Estimated by a model fitted to DFT

{"formula": "monoclinic HfO2", "case": "N_O-V_Hf pair", "xc": "ML-estimated HSE06", "remark": "shallow levels aren't counted", "+1/-2 charge-state transition energy above the VBM [eV]": 2.68}